Predictions of a model fitted to DFT for materials that may not exist.

Task: estimate the ML-r2SCAN+D3 result for amorphous As40Ge9Se28S23 (remark: a learned potential made the glass).
Answer: formation energy -0.07 eV/atom

Q: What does ML-r²SCAN give for amorphous Al47Si38Ta15 oxide (remark: a learned potential made the glass)?
A: The formation energy is -3.00 eV/atom.